Machine-learning estimates, not calculations

Q: What does ML-predicted r²SCAN+rVV10 give for hexagonal Sr(101̄1) with a cubic FeCo(110) overlayer?
A: The work of separation per unit area is 2.24 J m⁻².

Task: estimate the ML-predicted r²SCAN+rVV10 result for rhombohedral AlF₃(112̄0) with a hexagonal MnBi(101̄0) overlayer (remark: this method failed a lab check: work of separation).
Answer: work of separation per unit area 0.37 J m⁻²

Q: What does ML-predicted r²SCAN+rVV10 give for orthorhombic LaAsTe(001) with a cubic AlAs(110) overlayer?
A: The work of separation per unit area is 0.6 J m⁻².

Q: What does ML-predicted r²SCAN+rVV10 give for cubic ScPtSb(110) with a tetragonal Hf₃Si₂(110) overlayer (remark: this method failed a lab check: work of separation)?
A: The work of separation per unit area is 3.04 J m⁻².

Task: estimate the ML-predicted r²SCAN+rVV10 result for P4/mbm Ta3B2(100) on P6/mmm ZrB2(10-11).
Answer: work of separation per unit area 4.28 J m⁻²

Task: estimate the ML-predicted r²SCAN+rVV10 result for TiSi₂(021) (Cmcm) with an orthorhombic ScGe(001) overlayer.
Answer: work of separation per unit area 2.07 J m⁻²

Task: estimate the ML-predicted r²SCAN+rVV10 result for cubic LaZn(110) with a cubic RuAl(100) overlayer.
Answer: work of separation per unit area 4.29 J m⁻²

Task: estimate the ML-predicted r²SCAN+rVV10 result for face-centered cubic Ac(100) with an orthorhombic AuSn₄(010) overlayer.
Answer: work of separation per unit area 2.38 J m⁻²

Q: What does ML-predicted r²SCAN+rVV10 give for NaCl-type HoS(100) with a cubic PdCu₃(100) overlayer?
A: The work of separation per unit area is 2.04 J m⁻².

Task: estimate the ML-predicted r²SCAN+rVV10 result for cubic GaN(110) with a tetragonal Ga₂AsP(100) [zincblende (110)] overlayer.
Answer: work of separation per unit area 1.68 J m⁻²

Q: What does ML-predicted r²SCAN+rVV10 give for trigonal La₂O₂S(011̄1) with a Cu3Au-type HfIr₃(110) overlayer (remark: this method failed a lab check: work of separation)?
A: The work of separation per unit area is 1.93 J m⁻².

Q: What does ML-predicted r²SCAN+rVV10 give for cubic HfN(100) with an orthorhombic NbB(010) overlayer?
A: The work of separation per unit area is 5.53 J m⁻².

Q: What does ML-predicted r²SCAN+rVV10 give for cubic Nb₃Pt(110) with a tetragonal TaP(001) overlayer?
A: The work of separation per unit area is 4.87 J m⁻².

Q: What does ML-predicted r²SCAN+rVV10 give for P63/mmc Zr(10-11) on Fm-3m KCl(100) (remark: this method failed a lab check: work of separation)?
A: The work of separation per unit area is 0.54 J m⁻².

Task: estimate the ML-predicted r²SCAN+rVV10 result for P4/mmm FePd(101) on Cmcm CaSO4(001) (remark: this method failed a lab check: work of separation).
Answer: work of separation per unit area 0.58 J m⁻²

Task: estimate the ML-predicted r²SCAN+rVV10 result for α-Al(111) with a tetragonal InBi(001) overlayer.
Answer: work of separation per unit area 0.72 J m⁻²